Surrogate-model predictions for materials that may not exist

Rh2IrSn in Pmmn, (021) surface / ML-r2SCAN / surface energy per unit area: 1.74 J m⁻²
(1 1 0)-oriented LiCaCuGeSe$_4$ surface in I$\bar{4}$ / ML-r²SCAN+rVV10 / surface energy per unit area: 0.56 J m⁻²
(1 0 3)-oriented CaMgGa$_6$ surface in P4/mmm / ML-r2SCAN / surface energy per unit area: 0.66 J m⁻²
(0 1 0)-oriented Sb$_6$Cr$_2$O$_{15}$ surface in Ccc2 / ML-r2SCAN / surface energy per unit area: 0.51 J m⁻²
RbSc(PbO3)2 in C2/c, (110) surface / ML-r2SCAN / surface energy per unit area: 0.56 J m⁻²
(1 1 4)-oriented Ir$_2$Pt$_6$BeSb$_3$ surface in P$\bar{4}$m2 / ML-r2SCAN / surface energy per unit area: 1.25 J m⁻²
(1 $\bar{1}$ 1)-oriented C$_{30}$H$_{38}$N$_6$O$_4$ surface in P$\bar{1}$ / ML-r²SCAN+rVV10 / surface energy per unit area: 0.13 J m⁻²
Li2(OH)I in Pnma, (010) surface / ML-r²SCAN+rVV10 / surface energy per unit area: 0.27 J m⁻²
(0 1 0)-oriented NiSc$_2$O$_5$ surface in P2$_1$/m / ML-r²SCAN+U / surface energy per unit area: 1.33 J m⁻²
(0001)-oriented InAlSe$_3$ surface in R$\bar{3}$ / ML-r2SCAN / surface energy per unit area: 0.04 J m⁻²
(0 1 0)-oriented In$_2$W$_4$O$_{15}$ surface in P2$_1$/c / ML-r2SCAN / surface energy per unit area: 0.55 J m⁻²
(3 5 0)-oriented Sc$_3$BeC surface in Cmcm / ML-r2SCAN / surface energy per unit area: 1.35 J m⁻²
(0 1 0)-oriented Nd$_3$GdAl$_4$O$_{12}$ surface in Pm / ML-r2SCAN / surface energy per unit area: 1.70 J m⁻²
(1 1 1)-oriented BeIr$_5$ surface in Cmmm / ML-r2SCAN / surface energy per unit area: 2.71 J m⁻²
Y3Co2 in P-62m, (11-21) surface / ML-r2SCAN / surface energy per unit area: 1.09 J m⁻²
(0 0 1)-oriented Rh$_4$Au$_2$Al$_3$ surface in I4/mmm / ML-r2SCAN / surface energy per unit area: 0.92 J m⁻²